Estimates from a network trained on simulations for possibly hypothetical materials.

With ML-r²SCAN+rVV10, we obtain for RbSrAuTe (space group P4/mmm) a hole mass of 0.5 m_e.

Calculations on an Er contact on SiGe (100) with ML-r²SCAN yield an interfacial energy of -2.5 J/m^2.